| Formula | Space group | Theory | Effective hole mass for density of states calculations [m₀] |
|---|---|---|---|
| NiInS₂ | I2₁2₁2₁ | ML-DFT (r2SCAN) | 2.8 |
| CaRh₂Sb₂O₇ | R32 | ML-DFT (r2SCAN) | 3.9 |
| Sr₂ScFe₂GaO₇ | Cc | ML-r2SCAN+U | 10 |
| Sr₆CaTi(BO₃)₆ | R-3 | ML-DFT (r2SCAN) | 16 |
| RaMn2F6 | P-31m | ML-r2SCAN+U | 13 |
| CsGaV₂O₇ | P2/c | ML-r2SCAN+U | 9 |
| LiMgPaSe₄ | Imma | ML-DFT (r2SCAN) | 2.9 |
| Rb2TaSe3 | P-1 | ML-r2SCAN+rVV10 | 8 |